crystal; space group; case; functional; remark; result
Tb2Si2As4CN2; R-3c; -; ML-r²SCAN, over all directions; -; electron effective mass 0.52 m_e
Ba2ScGaO5; Imma; -; ML-r2SCAN meta-GGA; -; electron effective mass 0.56 m_e
NiSb(10-11) contact on Cu2HgGeS4(001); -; -; ML-r²SCAN+rVV10 with HSE06 band edges; this method failed a lab check; electron barrier 0.20 eV
CaSbO3; P21/c; interstitial calcium, in the growth environment that most promotes this defect; ML-r²SCAN with HSE06 band edges; further charges may be stable; formation energy with Fermi level in mid gap 4.72 eV
ScAl2Ge (scandium aluminum germanide); I4/mmm; (116) face; ML-r2SCAN meta-GGA; -; surface energy 1.14 J/m2
amorphous Hf0.79Al0.12Mg0.09O1.85; -; -; ML-r²SCAN+rVV10; a learned potential made the glass; density 8.56 g/cm³
Au2BaSiS4; Ama2; -; ML-GW (G0W0@r²SCAN); -; estimated band gap 2.65 eV
single-layer Bi2Se3 on an Ag(111) electrode; -; -; ML-r²SCAN+rVV10 with HSE06 band edges; this method failed a lab check; electron barrier -0.89 eV
La2TiO5 (lanthanum titanium oxide); Pnma; -; ML-r2SCAN meta-GGA; -; electronic permittivity 4.29
single-layer HfSe2 on a Cu(111) electrode; -; -; ML-r²SCAN+rVV10 with HSE06 band edges; this method failed a lab check; electron barrier 0.17 eV
Sc3NSe3; P21/c; -; ML-r2SCAN meta-GGA; -; hole mass 0.60 m_e
Y2ScGaO6 (yttrium scandium gallium oxide); P21/c; -; ML-HSE06 hybrid DFT; -; electronic permittivity 4.03